# Values estimated by a neural network

crystal	space group	case	functional	remark	result
Zr3NiCs2O8	No. 160	-	ML-r2SCAN	-	effective mass (holes) 10.0 m_e
Mo8V2Zr8HfO37	No. 2	-	ML-r²SCAN+U	-	estimated bandgap 0.98 eV
Ti(0001)/PtS2 monolayer contact	-	-	ML-r²SCAN+rVV10	-	unrelaxed work of separation W_sep 5.71 J m⁻²
BaSnO3	Pm-3m	Y on Ba's site, in the growth that favours it most	ML-r²SCAN with HSE06 band edges	further charges may be stable	ΔHf (EF = E_VBM + Eg/2) -0.28 eV
Pa3NpFr4I24	No. 166	-	ML-r²SCAN+rVV10	without LO-TO splitting	ω_max(Γ) 171 1/cm
amorphous Sr57Sb36Ti7 oxide	-	-	ML-r2SCAN	a learned potential made the glass	per-atom formation energy -2.66 eV/atom
Sb	R-3m	dilute La solute	ML-r²SCAN+rVV10	-	heat of solution ΔH_sol from the pure element -1.26 eV
YInAl2O6	Pmc21	-	ML-r2SCAN	-	effective mass (holes) 4.4 m_e